Estimated by a model fitted to DFT

cubic calcium(100) deposited on cubic zirconia(110) was studied in ML-predicted r2SCAN+rVV10 (remark: this method failed a lab check: work of separation), where its work of separation equals 1.65 J/m².
trigonal hafnium disulfide (0001) deposited on γ-KNO<sub>3</sub>(11-20) was studied in ML-predicted r2SCAN+rVV10, where its work of separation equals 0.24 J/m².
orthorhombic silver sulfate (001) deposited on palmierite-type barium orthovanadate (0001) was studied in ML-predicted r2SCAN+rVV10, where its work of separation equals 0.63 J/m².
P-6m2 TaN(10-11) on P63/mcm Hf5Ge3(10-11) was studied in ML-predicted r2SCAN+rVV10, where its work of separation equals 3.9 J/m².
C2/m CoGe(100) on Pnma Ni2Si(100) was studied in ML-predicted r2SCAN+rVV10, where its work of separation equals 3.41 J/m².
face-centered cubic platinum(110) deposited on Cu3Au-type NbIr<sub>3</sub>(100) was studied in ML-predicted r2SCAN+rVV10, where its work of separation equals 5.34 J/m².
Within ML-predicted r2SCAN+rVV10, P6/mmm ScB2(0001) on P63/mmc PtSb(10-10) is found to have a work of separation of 2.95 J/m².
copper(001)/zircon-structured yttrium orthovanadate (110) was studied in ML-predicted r2SCAN+rVV10 (remark: this method failed a lab check: a work of adhesion's change between two substrates), where its work of separation equals 0.85 J/m².
C2/m Ti8Se3(001) on Pnma NiSi(011) was studied in ML-predicted r2SCAN+rVV10, where its work of separation equals 2.94 J/m².
body-centered cubic vanadium(100) deposited on orthorhombic disilicon dinitride oxide (100) was studied in ML-predicted r2SCAN+rVV10 (remark: this method failed a lab check: work of separation), where its work of separation equals 3.26 J/m².
Within ML-predicted r2SCAN+rVV10, hexagonal yttrium disilicide (10-10) deposited on hexagonal magnesium diboride (10-11) is found to have a work of separation of 2 J/m².
hexagonal LaCu<sub>2</sub>(0001) deposited on monoclinic tantalum diantimonide (001) was studied in ML-predicted r2SCAN+rVV10, where its work of separation equals 2.72 J/m².